Formula, Symmetry, Functional, Result
CrTiVO6, Pnma, ML-r²SCAN+U and HSE06, clamped-ion dielectric permittivity ε(∞) 5.84
SnS, P3₂21, ML-r²SCAN, ε∞ (r2SCAN) 11.6
NpScCdMoO₉, P1̄, ML-r²SCAN, ε∞ (r2SCAN) 4.86
InAs₃O₉, Cc, ML-r²SCAN, ε∞ (r2SCAN) 2.96
Na3Ca3GaSb4, P63mc, ML-HSE06, clamped-ion dielectric permittivity ε(∞) 8.5
BeZnCu₄Sn₂Se₄S₄, Cmc2₁, ML-r²SCAN, ε∞ (r2SCAN) 10.4
Ca7ZnAs4O2, R-3m, ML-HSE06, clamped-ion dielectric permittivity ε(∞) 7.05
Li₂TiO₃, Immm, ML-HSE06, clamped-ion dielectric permittivity ε(∞) 4.35
Na₂MgGeS₄, P2/m, ML-r²SCAN, clamped-ion dielectric permittivity ε(∞) 5.48
PbNbF₇, P2₁/m, ML-HSE06, clamped-ion dielectric permittivity ε(∞) 2.84
Ca2Zr3O8, R-3m, ML-r²SCAN0, clamped-ion dielectric permittivity ε(∞) 3.35
Sc₃AlGa₄PbO₁₃, P1̄, "ML-HSE06, on the structure from r²SCAN", ε∞ (HSE06) 3.81
La5W4O16, P-43m, ML-HSE06, clamped-ion dielectric permittivity ε(∞) 5.61
Ba₄Mn₂Cu₃Ir₃O₂₁, P2/c, ML-r²SCAN, ε∞ (r2SCAN) 10.5
BaZnO₂, C2/m, ML-r²SCANh, clamped-ion dielectric permittivity ε(∞) 3.62
Ag₃PtF₇, Cm, ML-HSE06, clamped-ion dielectric permittivity ε(∞) 3.09
SnIn₂O₅, Cmcm, ML-r²SCAN, ε∞ (r2SCAN) 3.93
Ca2Nb2O7, C2/m, ML-r²SCAN, clamped-ion dielectric permittivity ε(∞) 3.40
ThPo₇O₁₆, Fm3̄m, ML-r²SCAN+U and HSE06, clamped-ion dielectric permittivity ε(∞) 6.16
CuMg₂V₂O₈, P2₁/c, "ML-HSE06, on the structure from r²SCAN", clamped-ion dielectric permittivity ε(∞) 3.78
ZnSiN₂, I4̄m2, ML-HSE06, clamped-ion dielectric permittivity ε(∞) 4.69
Ga2Al4O9, P-3c1, ML-HSE06, clamped-ion dielectric permittivity ε(∞) 3.31
Fr₄K₄MnVCl₁₂, P1, ML-r²SCAN+U+rVV10 and HSE06, clamped-ion dielectric permittivity ε(∞) 2.58
CsFe(SO4)2, P-3, ML-HSE06, clamped-ion dielectric permittivity ε(∞) 2.75